# A fitted model's guesses for real and hypothetical materials (not simulated directly)

O12RaSr3Ti4 (P2_1/c, monoclinic), aluminum substitutional on titanium (AlTi) by an ML model of the study of a defect (r2SCAN, against HSE06's band edges, with one trapped carrier's self-interaction removed) (remark: further charges may be stable) -> defect formation energy (DFE) with E_F at the center of the band gap, under defect-favoring growth conditions 0.10 eV
B10H6N4O4S2 (P2_1/c, monoclinic) by ML-r2SCAN+rVV10 -> average electron effective mass 1.84 mₑ
Ni2P/Ge (100) stack by ML-r2SCAN with HSE06 band edges (remark: this method failed a lab check) -> Φ_Bn 0.62 eV
Cl19Cs2I3Pa2Pd6 (C2/m, monoclinic) by ML-r2SCAN+rVV10 -> hole effective mass 6.6 mₑ
Ho3In3STe8 (Cmmm, orthorhombic) by ML-r2SCAN+rVV10 -> E_form -1.07 eV/atom
C5HfZr5 (Cm, monoclinic) by ML-r2SCAN (remark: without LO-TO splitting) -> highest Γ-point phonon frequency 633 cm^-1
Si0.75La0.19Y0.06O1.88 glass by an ML model of a learned potential -> density 3.18 g/cm^3
Ca (Im-3m), dilute Sn solute by ML-r2SCAN -> E_sol relative to the pure solute element -1.38 eV
Cl4ReSeTe (I-4, tetragonal) by ML-r2SCAN+rVV10 -> average electron effective mass 7.5 mₑ
K2NbTaTe4(10-10) surface (P-6m2, hexagonal), from the bulk band edges by ML-r2SCAN+rVV10 -> ionization energy 3.47 eV
amorphous Ti62Nb25Zn13 oxide by ML-r2SCAN+rVV10 (remark: a learned potential made the glass) -> E_form -3.02 eV/atom
NS3Te3Y8 (R-3m, rhombohedral), neutral vacant nitrogen site (VN), N-rich by ML-r2SCANh -> energy of formation 4.08 eV
β-(In0.125Ga0.875)2O3/β-(Al0.75Ga0.25)2O3 heterostructure grown on β-Al1.25In0.25Ga0.5O3(−201) by an ML model of a dielectric-dependent hybrid with spin–orbit coupling (remark: this method failed a lab check) -> band offset VBM(β-In0.25Ga1.75O3) − VBM(β-Al1.5Ga0.5O3) 0.56 eV
Mn2Si16Ni3Pd3 (Cmmm) by ML-r2SCAN -> shear elastic modulus 65 GPa
LaN4ScSr3(111) surface (P4mm, tetragonal) by ML-r2SCAN -> ionization energy 2.20 eV
cubic CsPbCl3 (100)/hexagonal Al5C3N (0001) heterostructure by ML-r2SCAN+rVV10 with HSE06 band edges -> band offset VBM(CsPbCl3) − VBM(Al5C3N) -0.11 eV
Ca3Cu2Ni(010) surface (Cmcm, orthorhombic) by ML-BEEF-vdW, on RPBE's structures -> adsorption energy ΔE_ads of N2 calculated with the BEEF-vdW functional -0.63 eV
FIrNi(211) surface (Imma, orthorhombic) by ML-r2SCAN -> E_surf 0.79 J m⁻²
AgInS (Pnma), Ag vacancy by ML-HSE06 (remark: further charges may be stable) -> E(0/−1) - E_VBM 0.01 eV
K2HI2O6Cl (Pca21) by ML-r2SCAN -> E_form -1.00 eV/atom
Fr2S2Se (Cmc2_1, orthorhombic) by ML-r2SCAN+rVV10 -> hole effective mass 3.5 mₑ
Al5CuSe8 (F-43m, cubic), interstitial copper (Cu(i)) diffusion, ion charge: 1, path: the easiest by ML-r2SCAN+rVV10 on a learned potential's paths -> E_m 0.18 eV
silicon zirconium oxynitride glass (Zr/(Si+Zr) = 0.38, N/(N+O) = 0.34) by ML-r2SCAN (remark: a learned potential made the glass) -> low-frequency dielectric constant 11.8
Hf0.71Ti0.23Zr0.06Ox glass by ML-r2SCAN (remark: a learned potential made the glass) -> low-frequency dielectric constant 21.4